Estimates, from a fitted model

# ML-estimated band gap [electron volts]; ML-estimated formation enthalpy per atom [eV atom⁻¹]
BaAgInTe₃ = 1.2 -0.9
BaSm₂CoS₅ = 1.4 -2.0
GdH₂N₀.₈P₀.₂O₅ = 5.0 -1.8
AlSbI₅.₉Br₀.₁ (C2/m) = 2.2 -0.56
Zn₂Pb₀.₀₄Hg₀.₉₆I₄ = 3.0 -0.64
Rb₂BiCl₆ = 2.8 -1.6
KSmTe₂ = 2.2 -1.6
Hg₃AsS₄F = 2.4 -0.45
Cs₂TiI₄F₂ = 1.2 -2.0
As₁.₉₈Sb₀.₀₂Se₃ = 1.9 -0.17
KNa₂PS₄ = 3.7 -1.1
LiIn₀.₁₈Ga₀.₈₂Te₂ = 1.9 -0.70
Ba₃S₃BrO₈ = 5.1 -2.4
Cs₂SnMn₀.₀₅Ge₀.₉₅Br₆ = 1.9 -1.3
Ga₃.₆Al₀.₄C₃ = 1.7 0.11
La₁.₉₄Gd₀.₀₆O₂S (P-3m1) = 4.6 -3.6